{"compound": "Zn₅O₄F₂", "space_group": "Pmn2₁", "method": "ML-r2SCAN meta-GGA", "remark": "without LO-TO splitting", "highest Γ-point phonon frequency [cm^-1]": 612}
{"compound": "B₇O₃N₅", "space_group": "R3m", "method": "ML-r2SCAN meta-GGA", "remark": "without LO-TO splitting", "highest Γ-point phonon frequency [cm^-1]": 1338}
{"compound": "FeCa₂O₃Br", "space_group": "P4/nmm", "method": "ML-r2SCAN+U", "remark": "without LO-TO splitting", "highest Γ-point phonon frequency [cm^-1]": 696}
{"compound": "Al₂PbO₅", "space_group": "P4₂/mcm", "method": "ML-r2SCANh", "remark": "without LO-TO splitting", "highest Γ-point phonon frequency [cm^-1]": 866}
{"compound": "ZrLuKO₄", "space_group": "P4̄2₁m", "method": "ML-r2SCAN meta-GGA", "remark": "without LO-TO splitting", "highest Γ-point phonon frequency [cm^-1]": 731}
{"compound": "Cr₄CaMgO₈", "space_group": "F4̄3m", "method": "ML-r2SCAN+U", "remark": "without LO-TO splitting", "highest Γ-point phonon frequency [cm^-1]": 681}
{"compound": "WLaBa₂O₆", "space_group": "P2₁/c", "method": "ML-r2SCAN+U", "remark": "without LO-TO splitting", "highest Γ-point phonon frequency [cm^-1]": 768}
{"compound": "Sn₂Re₂Cd₄Ge₂P₁₃", "space_group": "P1̄", "method": "ML-r2SCAN meta-GGA", "remark": "without LO-TO splitting", "highest Γ-point phonon frequency [cm^-1]": 427}
{"compound": "CdTiMgS₄", "space_group": "Pca2₁", "method": "ML-HSE06 hybrid DFT", "remark": "without LO-TO splitting", "highest Γ-point phonon frequency [cm^-1]": 401}
{"compound": "AlP₂O₇", "space_group": "P2₁/m", "method": "ML-r2SCAN+U", "remark": "without LO-TO splitting", "highest Γ-point phonon frequency [cm^-1]": 1216}
{"compound": "MnMgCa₂O₄", "space_group": "P2/m", "method": "ML-r2SCAN meta-GGA", "remark": "without LO-TO splitting", "highest Γ-point phonon frequency [cm^-1]": 532}
{"compound": "CaCdSe2", "space_group": "Cm", "method": "ML-r2SCAN+rVV10", "remark": "without LO-TO splitting", "highest Γ-point phonon frequency [cm^-1]": 240}